# Output of a DFT surrogate for possibly hypothetical materials (not simulated directly)

[ML-DFT-r2SCAN] TmP5 (space group P21/m) (remark: 4f levels left out): predicted slope of Eg versus the natural logarithm of volume = 1.5 eV
[ML-r2SCAN+rVV10] Cs12 I18 In3 La1 (space group No. 24): me* (DOS) = 6 m_0
[ML-DFT-r2SCAN] Ba2 Pd4 Pt3 Sn1 (space group No. 115): Fermi-level density of states = 0.49 per eV per atom
[ML-DFT-HSE06] Ba1 Cs4 Ge2 Si1 (space group No. 82): predicted minimum vertical gap between the valence and conduction bands = 1.1 eV
[ML-DFT-r2SCAN] Mg3 O6 Rh1 (space group No. 148): predicted slope of Eg versus the natural logarithm of volume = 0.2 eV
[ML-DFT-r2SCAN] Hf2 Pb1 S12 Sn3 Th2 (space group No. 19): rate of change of the band gap with pressure = -74 meV/GPa
[ML-r2SCAN+rVV10] Ag1 Ba2 Bi4 Mg3 (space group No. 115): ΔEf with SOC = -0.6 eV/atom
[ML-DFT-r2SCAN] Au2 Ni1 Rh1 (space group No. 123): absorptive part ε2 of the complex permittivity for 633 nm light = 20
[ML-r2SCAN+rVV10] Si5Ga3Cl12 (space group R-3c): electron mass m* in the basal (ab) plane = 7 m_0
[ML-DFT-HSE06] Ag2 Hg1 Se4 Si1(001) slab (space group No. 82), from the bulk band edges: electron affinity (EA) = 4.6 eV
[ML-DFT-r2SCAN] As4 Au4 Ca3 (space group No. 71): electronic density of states at the Fermi level N(EF) = 0.21 per eV per atom
[ML-r2SCAN+rVV10 shifted to the HSE06 gap] Ca5 S1 Te4 (space group No. 71): predicted energy difference ΔE (absorption onset minus band gap) = 1.01 eV